# Estimates from a network trained on simulations for materials that may not exist

| Formula | Space group | Method | Hole mass [m₀] |
|---|---|---|---|
| Sr$_{2}$MgO$_{2}$(SO$_{4}$) | P2$_{1}$, No. 4 | ML-r²SCAN | 3.9 |
| Mg$_{3}$Hg$_{21}$As$_{2}$P$_{14}$ | Ia$\bar{3}$, No. 206 | ML-r²SCAN | 0.62 |
| Li$_{12}$SiTeAuO$_{15}$ | C2/c, No. 15 | ML-r²SCAN | 8.8 |
| K$_{2}$ScPuSe$_{4}$ | P2/m, No. 10 | ML-r2SCAN+rVV10 | 1.34 |
| Be$_{6}$SiO$_{8}$ | P1, No. 1 | ML-r²SCAN | 3.7 |
| Na$_{15}$Ca$_{10}$Pa$_{5}$Te$_{12}$S$_{18}$ | P$\bar{1}$, No. 2 | ML-r2SCAN+rVV10 | 2.58 |
| distrontium iridium tetroxide | Pnma, No. 62 | ML-r²SCAN | 8.7 |
| silver metaphosphate | Pnma, No. 62 | ML-r²SCAN | 4.7 |
| CsHg$_{2}$Cl$_{4}$ | P$\bar{1}$, No. 2 | ML-r2SCAN+rVV10 | 2.37 |
| Mn$_{2}$(O$_{3}$)(SO$_{4}$) | Pmn2$_{1}$, No. 31 | ML-r2SCAN+U | 5.2 |
| ScTi$_{4}$Ag$_{2}$SbO$_{13}$ | P$\bar{1}$, No. 2 | ML-r²SCAN | 7.0 |
| Ca5H4BrNSr | Pna21 | ML-r2SCAN+rVV10 | 4.8 |
| AcAg$_{3}$In$_{2}$S$_{6}$ | C2/m, No. 12 | ML-r²SCAN | 0.66 |
| Cs3Fe2I9 | P63/mmc | ML-r2SCAN+U+rVV10 | 1.38 |
| Sr$_{2}$ZnTeO$_{6}$ | Fm$\bar{3}$m, No. 225 | ML-r²SCAN | 1.47 |
| MnAlF$_{5}$·2H$_{2}$O | Imma, No. 74 | ML-r²SCAN | 18.2 |